Estimates, from a fitted model

ML-estimated enthalpy of formation of AmAs at 300 K: -1.4 eV atom⁻¹